Machine-learning estimates, not calculations

Compound & Space group & Case & Functional & Remark & Result \\
\hline
alpha-Al2O3 & R-3c & C on O's site next to a vacancy of Al & surrogate hybrid DFT (HSE06) & shallow levels aren't counted & (3-/4-) transition level above the valence band 5.44 eV \\
4H-SiC & P63mc & Pt on Si's site next to a vacancy of Si & ML-hybrid DFT (HSE06) & shallow levels aren't counted & (1+/0) donor level above the valence band 0.38 eV \\
zinc-blende InP & F-43m & As on In's site next to Y on In's site & ML-estimated hybrid DFT (HSE06) & - & E$_{b}$ (As$_{In}^{2+}$ + Y$_{In}^{0}$ → (As$_{In}$-Y$_{In}$)$^{2+}$, positive if bound) 0.11 eV \\
MgO & Fm-3m & Be on Mg's site next to N on O's site & estimated hybrid DFT (HSE06) & - & E$_{b}$ (neutral defects, positive if bound) 0.53 eV \\
wurtzite GaN & P63mc & P on N's site next to Y on Ga's site & ML-predicted hybrid DFT (HSE06) & shallow levels aren't counted & (1+/0) donor level above the valence band 0.42 eV \\
cubic boron nitride & - & Y$_{B}$-S$_{N}$ complex & estimated hybrid DFT (HSE06) & - & E$_{b}$ (neutral defects, positive if bound) 0.12 eV \\
hafnium zirconate & Pc, no. 7 & O$_{i}$-Ge$_{Zr}$ complex, an ordered alloy & ML-predicted hybrid DFT (HSE06) & - & E$_{b}$ (Ge$_{Zr}^{0}$ + O$_{i}^{0}$ → (Ge$_{Zr}$-O$_{i}$)$^{0}$, positive if bound) 0.52 eV \\
aluminium nitride & - & Sn$_{Al}$-Sc$_{Al}$ complex & ML-predicted hybrid DFT (HSE06) & - & E$_{b}$ (neutral defects, positive if bound) 0.22 eV \\
beta-trisilicon tetranitride & - & Fe$_{i}$-P$_{Si}$ complex & ML-estimated hybrid DFT (HSE06) & shallow levels aren't counted & (2-/3-) triple acceptor level above the valence band 5.14 eV \\
monoclinic HfO2 & P21/c & W on Hf's site next to interstitial Li & surrogate hybrid DFT (HSE06) & shallow levels aren't counted & (2-/3-) triple acceptor level above the valence band 5.55 eV \\
diamond cubic Si & Fd-3m & interstitial Fe next to interstitial O & estimated hybrid DFT (HSE06) & - & E$_{b}$ (Fe$_{i}^{0}$ + O$_{i}^{0}$ → (Fe$_{i}$-O$_{i}$)$^{0}$, positive if bound) 0.43 eV \\
yttrium(III) oxide & Ia$\bar{3}$, no. 206 & S–vacancy pair moving on the O sublattice, bixbyite, q = -2 & surrogate DFT (r2SCAN) & - & migration barrier 3.05 eV \\
bixbyite In2O3 & Ia-3 & Sc on In's site next to Si on In's site & ML-estimated hybrid DFT (HSE06) & - & E$_{b}$ (n-type limit, E$_{F}$ = E$_{c}$, positive if bound) 0.16 eV \\
zirconium oxide & P2$_{1}$/c, no. 14 & Zn–vacancy pair moving on the Zr sublattice, monoclinic, q = -4 & ML-DFT (r2SCAN) & - & migration barrier 2.63 eV \\
alpha-quartz silicon dioxide & P3$_{2}$21, no. 154 & Na$_{i}$-Ca$_{Si}$ complex & estimated hybrid DFT (HSE06) & - & E$_{b}$ (E$_{F}$ = E$_{v}$ + E$_{g}$/2, positive if bound) 2.64 eV \\
germanium & - & Ca$_{Ge}$-Al$_{Ge}$ complex & surrogate hybrid DFT (HSE06) & - & E$_{b}$ (E$_{F}$ = E$_{v}$ + E$_{g}$/2, positive if bound) 0.23 eV \\
zinc-blende GaAs & F-43m & vacancy of As next to interstitial Li & ML-estimated hybrid DFT (HSE06) & - & E$_{b}$ (V$_{As}^{1+}$ + Li$_{i}^{1+}$ → (V$_{As}$-Li$_{i}$)$^{2+}$, positive if bound) 0.24 eV \\
wurtzite beryllia & - & Si$_{Be}$-In$_{Be}$ complex & surrogate hybrid DFT (HSE06) & - & E$_{b}$ (In$_{Be}^{1+}$ + Si$_{Be}^{0}$ → (In$_{Be}$-Si$_{Be}$)$^{1+}$, positive if bound) 0.78 eV \\
hafnium orthosilicate & I4$_{1}$/amd, no. 141 & Fe diffusing interstitially, zircon-type, q = +4 & ML-estimated hybrid DFT (HSE06) & - & migration barrier 0.88 eV \\
A-type lanthanum(III) oxide & - & N$_{O}$-C$_{O}$ complex & estimated hybrid DFT (HSE06) & shallow levels aren't counted & (1+/1-) transition level above the valence band 3.55 eV \\
yttrium oxide fluoride & R$\bar{3}$m, no. 166 & Sb diffusing interstitially, rhombohedral, q = +3 & ML-estimated hybrid DFT (HSE06) & - & migration barrier 2.04 eV \\
tungsten(IV) selenide & P6$_{3}$/mmc, no. 194 & As diffusing interstitially, bulk 2H, q = +1 & ML-estimated hybrid DFT (HSE06) & - & migration barrier 1.02 eV \\
zinc telluride & - & Lu$_{Zn}$-Hf$_{Zn}$ complex & surrogate hybrid DFT (HSE06) & shallow levels aren't counted & (3+/1+) transition level above the valence band 1.12 eV \\
cassiterite (stannic oxide) & - & N$_{O}$-Cd$_{Sn}$ complex & ML-estimated hybrid DFT (HSE06) & - & E$_{b}$ (Cd$_{Sn}^{0}$ + N$_{O}^{2+}$ → (Cd$_{Sn}$-N$_{O}$)$^{2+}$, positive if bound) 3.74 eV \\
beta-gallia & - & P$_{Ga}$-Ca$_{Ga}$ complex & ML-estimated hybrid DFT (HSE06) & - & E$_{b}$ (neutral defects, positive if bound) 3.56 eV \\
lithium metatantalate & R3c, no. 161 & Br–vacancy pair moving on the O sublattice, rhombohedral, q = -1 & ML-predicted DFT (r2SCAN) & - & migration barrier 3.6 eV \\
zinc-blende SiGe & F-43m & H on Si's site next to Se on Ge's site, an ordered alloy & ML-predicted hybrid DFT (HSE06) & - & E$_{b}$ (H$_{Si}^{2-}$ + Se$_{Ge}^{2+}$ → (H$_{Si}$-Se$_{Ge}$)$^{0}$, positive if bound) 1.94 eV \\
rutile (titania) & - & pair made of an interstitial vanadium atom and Cu incorporated on the Ti sublattice & estimated hybrid DFT (HSE06) & - & E$_{b}$ (Cu$_{Ti}^{3-}$ + vanadium$_{i}^{2+}$ → (Cu$_{Ti}$-vanadium$_{i}$)$^{1-}$, positive if bound) 0.97 eV \\
InGaZnO4 & P2/m & Sr on Ga's site next to a vacancy of Ga, an ordered alloy & ML-predicted hybrid DFT (HSE06) & shallow levels aren't counted & (1+/0) donor level above the valence band 0.77 eV \\
zinc(II) selenide & - & C$_{i}$-P$_{Se}$ complex & estimated hybrid DFT (HSE06) & - & E$_{b}$ (P$_{Se}^{1-}$ + C$_{i}^{2+}$ → (P$_{Se}$-C$_{i}$)$^{1+}$, positive if bound) 2.23 eV \\
zinc-blende CdTe & F-43m & As on Te's site next to Be on Cd's site & surrogate hybrid DFT (HSE06) & shallow levels aren't counted & (1+/1-) transition level above the valence band 0.28 eV \\
ZrSiO4 & I41/amd & Mo on Si's site next to W on Zr's site & estimated hybrid DFT (HSE06) & shallow levels aren't counted & (4+/3+) transition level below the conduction band 4.18 eV \\